ML estimates.

[ML-r²SCAN+rVV10] Ba4As2Se in No. 122, at 300 kelvin: isotopically pure lattice thermal conductivity = 1.13 W/(m K)